# Output of a DFT surrogate (not simulated directly)

ML-r2SCAN+D3 run on amorphous As32Ge7Te43Se18 (remark: a learned potential made the glass) finished: estimated electronic band gap ignoring tail states = 1.17 eV
ML-HSE06 run on a-Si₀.₆₅Sr₀.₁₉Ti₀.₁₆OxNy (N/(N+O) = 0.39) (remark: a learned potential made the glass) finished: estimated electronic gap counting tail states = 3.25 eV
ML-HSE06 run on amorphous Sb65Y35 oxide (remark: a learned potential made the glass) finished: estimated electronic gap counting tail states = 3.91 eV
ML-r2SCAN+D3 run on amorphous Ge33Si22Ga4Te41 (remark: a learned potential made the glass) finished: estimated electronic band gap ignoring tail states = 1.13 eV
ML-HSE06 run on melt-quenched amorphous Ga₂₄Ge₃₈Te₃₈ (remark: a learned potential made the glass) finished: estimated electronic band gap ignoring tail states = 1.54 eV
ML-r²SCAN run on melt-quenched amorphous Si₀.₇₈Y₀.₂₂O₁.₁₉₄N₀.₄₆₄ (remark: a learned potential made the glass) finished: estimated electronic gap counting tail states = 3.68 eV
ML-r²SCAN run on amorphous Si80Y20 oxynitride with 29% N (remark: a learned potential made the glass) finished: estimated electronic gap counting tail states = 3.67 eV
ML-r2SCAN+D3 run on melt-quenched amorphous As₃₈Sb₁₅Te₄₇ (remark: a learned potential made the glass) finished: estimated electronic band gap ignoring tail states = 1.00 eV
ML-r²SCAN run on melt-quenched amorphous Si₀.₈Sr₀.₂O₁.₆₆₈N₀.₀₈₈ (remark: a learned potential made the glass) finished: estimated electronic gap counting tail states = 3.88 eV
ML-r²SCAN run on amorphous Si62S38 oxide (remark: a learned potential made the glass) finished: estimated electronic gap counting tail states = 4.75 eV
ML-r²SCAN run on melt-quenched amorphous Si₀.₆₅Mg₀.₃₅O₀.₈₇₇N₀.₅₁₅ (remark: a learned potential made the glass) finished: estimated electronic gap counting tail states = 3.33 eV
ML-HSE06 run on amorphous Si94Hf6 oxide (remark: a learned potential made the glass) finished: estimated electronic gap counting tail states = 6.26 eV
ML-r²SCAN run on melt-quenched amorphous (SiO₂)₀.₄₅₁(SrO)₀.₃₉₃(Ta₂O₅)₀.₁₅₆ (remark: a learned potential made the glass) finished: estimated electronic gap counting tail states = 4.08 eV
ML-HSE06 run on amorphous Si46Ta45Sc9 oxynitride with 15% N (remark: a learned potential made the glass) finished: estimated electronic gap counting tail states = 3.96 eV
ML-HSE06 run on melt-quenched amorphous Si₁₄Sb₁₃Te₁₂Se₆₁ (remark: a learned potential made the glass) finished: estimated electronic band gap ignoring tail states = 2.08 eV
ML-r2SCAN+D3 run on amorphous Ge41Si9Se50 (remark: a learned potential made the glass) finished: estimated electronic band gap ignoring tail states = 1.54 eV